ML estimates for materials that may not exist (not calculations).

Crystal; Method; Remark; Hole barrier from the first layer into the second [eV]
In0.3125Al0.125Ga0.5625N/Ga0.0625Al0.9375N interface, (0001) orientation, at the in-plane lattice constant of ZnO; ML-HSE06 with spin–orbit coupling; this method failed a lab check; 0.61
In0.5Al0.1875Ga0.3125As/In0.3125Ga0.6875As0.875Sb0.125 interface, (001) orientation, at the in-plane lattice constant of InP0.6875Sb0.3125; ML-HSE06 with spin–orbit coupling; this method failed a lab check; -0.26